Machine-learning estimates, not calculations

1. Fm-3m Ir2P(110)/R-3c LaAlO3(11-20) interface: surrogate r2SCAN+rVV10 (remark: this method failed a lab check: work of separation) work of interfacial separation 1.58 J/m2
2. Pmmn Cu3Ge(001)/Fm-3m ScSb(100) interface: surrogate r2SCAN+rVV10 work of interfacial separation 1.6 J/m2
3. Pm-3m ScPd3(111)/Pm-3m VIr3(111) interface: surrogate r2SCAN+rVV10 work of interfacial separation 4.74 J/m2
4. I4/m Ti5Se4(110)/P63mc BeO(10-10) interface: surrogate r2SCAN+rVV10 (remark: this method failed a lab check: work of separation) work of interfacial separation 0.57 J/m2
5. Re(0001) in contact with SrF2(110) (fluorite type): surrogate r2SCAN+rVV10 (remark: this method failed a lab check: a work of adhesion's change between two substrates) work of separation (WoS) 0.43 J/m2
6. Im-3m Na(100) on P42/mnm MnO2(100): surrogate r2SCAN+rVV10 (remark: this method failed a lab check: work of separation) work of interfacial separation 1.7 J/m2
7. Pm-3n V3Sn(110) on Fm-3m Co2FeAl(110): surrogate r2SCAN+rVV10 work of interfacial separation 5.02 J/m2
8. P-3m1 SrMg2Sb2(0001)/P63mc BeO(0001)B interface: surrogate r2SCAN+rVV10 work of interfacial separation 1.11 J/m2
9. I4/mmm TiGa3(101) on I4/mmm Ca4As2O(001): surrogate r2SCAN+rVV10 (remark: this method failed a lab check: work of separation) work of interfacial separation 1.22 J/m2
10. Fm-3m ThGe(100) on Fm-3m SnF3(100): surrogate r2SCAN+rVV10 (remark: this method failed a lab check: work of separation) work of interfacial separation 1.72 J/m2
11. I-42d AgGaTe2(101) on Ibam Ba2ZnAs2(010): surrogate r2SCAN+rVV10 work of interfacial separation 0.74 J/m2
12. C2/c Cu6Sn5(100) on Pm-3m YAg(110): surrogate r2SCAN+rVV10 work of interfacial separation 2.36 J/m2